Machine-learning estimates, not calculations

At the surrogate DFT-HSE06 level, a pair made of Mg at the La position and vanadium at an interstitial site in rhombohedral lanthanum aluminium oxide shows a binding energy (positive if they attract) (Mg_La(-1) + vanadium_i(0) → Mg_La–vanadium_i(-1)) of 0.89 eV.
According to surrogate HSE06, I on O's site next to interstitial O in monoclinic Ga2O3 has a binding energy of the complex formed via I_O(+1) + O_i(0) → I_O–O_i(+1) of 0.31 eV.
According to ML-estimated HSE06, a Mn interstitial beside Sn in place of one Hf atom in monoclinic HfO2 has a binding energy (attraction positive) for Sn_Hf(0) + Mn_i(+5) → Sn_Hf–Mn_i(+5) of 0.2 eV.
According to ML-predicted HSE06, Ca substituting for In immediately neighbouring an empty O lattice site in bixbyite In2O3 (remark: shallow levels aren't counted) has an energy of the +2/+1 transition above the valence band top of 0.07 eV.
At the ML-HSE06 level, one H atom in an interstitial position adjacent to Be substituting for Ge in diamond-cubic Ge shows an equilibrium binding energy at the valence band's top of 1.12 eV.
At the ML-HSE06 level, the Se-on-N substitution and a vacancy on the N sublattice side by side in wurtzite GaN in P63mc shows a binding energy (positive if they attract) (Fermi level at the valence band's top) of -0.97 eV.
According to ML-predicted HSE06, the Fe_Al-Ge_Al pair in 2H-AlN has a binding energy (positive if they attract) (Fe_Al(-1) + Ge_Al(+1) → Fe_Al–Ge_Al(0)) of 0.62 eV.
According to ML-estimated HSE06, Ni on Zn's site next to Si on Zn's site in zinc-blende ZnS in F-43m has a fixed-charge binding energy (q = -1) of 0.48 eV.